- amorphous Te71Nb29 oxide: ML-r2SCAN+rVV10 (remark: a learned potential made the glass) density (d) 5.26 g/cm³
- amorphous GeO₂-Ta₂O₅ (molar ratio 70.1:29.9): ML-r2SCAN+rVV10 (remark: a learned potential made the glass) density (d) 5.61 g/cm³